| formula | space group | theory | E_coh [eV/atom] |
|---|---|---|---|
| ScZr2Ge3 | Cmcm | ML-DFT (r2SCAN) | 5.4 |
| BiMo2O7 | Cm | ML-r²SCAN+rVV10 | 5.4 |
| Ti3Fe8Ga | P3m1 | ML-DFT (r2SCAN) | 4.7 |
| Sc12Zn2CdFe3C6 | P-6m2 | ML-DFT (r2SCAN) | 5.1 |
| Mg4NiRh | P6222 | ML-DFT (r2SCAN) | 3.0 |
| SrPdSn | P63mc | ML-DFT (r2SCAN) | 3.8 |
| Tl2SSe | P63/mmc | ML-r²SCAN+rVV10 | 2.9 |
| V2Ru3As2 | R3m | ML-DFT (r2SCAN) | 5.3 |
| CsLaO2 | C2/c | ML-r²SCAN+rVV10 | 5.5 |
| Rb3P4 | I4/mmm | ML-DFT (r2SCAN) | 2.7 |
| SrRhAl4As2 | R-3m | ML-DFT (r2SCAN) | 4.2 |
| Ti2CO6 | P21/c | ML-r²SCAN+rVV10 | 6.5 |
| YRh2Si2 | P4/nmm | ML-DFT (r2SCAN) | 6.0 |
| YBi3O6 | R3c | ML-DFT (r2SCAN) | 4.6 |
| Au6Zn5Al | Immm | ML-DFT (r2SCAN) | 2.9 |
| Ba2In4Si3Ge | P-4m2 | ML-DFT (r2SCAN) | 3.4 |